Surrogate-model predictions

crystal, theory, remark, work of separation W_sep [J/m²]
hexagonal BaAg5(0001) on top of full-Heusler Co2MnSn(111), surrogate r2SCAN+rVV10, -, 2.55
monoclinic CuAl(11-2) on top of ε-Ni3N(10-11), surrogate r2SCAN+rVV10, -, 4.36
tetragonal Bi2O2Te(112) on top of trigonal SnSe2(0001), surrogate r2SCAN+rVV10, -, 0.36
face-centered cubic Al(110) on top of body-centered cubic Ta(100), surrogate r2SCAN+rVV10, -, 3.82
Fm-3m ThN(100) on P4/mmm MnIr(112), surrogate r2SCAN+rVV10, -, 2.84
orthorhombic HfSi2(021) on top of tetragonal BaSrTi2O6(100) [perovskite (110)], surrogate r2SCAN+rVV10, this method failed a lab check: work of separation, 1.21
cubic GeTe(100) on top of cubic Mg3NF3(100), surrogate r2SCAN+rVV10, -, 0.8
Ni(001) on top of ReO3(110) (rhenium trioxide structure), surrogate r2SCAN+rVV10, "this method has passed no lab check, and failed one on pairs that react", 1.38
tetragonal Sn(101) on top of cubic HfC(100), surrogate r2SCAN+rVV10, -, 1.61
P4/mmm MnPt(110) on Pnma BiCuS2(100), surrogate r2SCAN+rVV10, this method failed a lab check: work of separation, 1.86
rhombohedral Y2C(0001) on top of hexagonal Tm(0001), surrogate r2SCAN+rVV10, -, 2.21
trigonal Co2AlSi2(0001) on top of orthorhombic Nb3B4(001), surrogate r2SCAN+rVV10, -, 4.39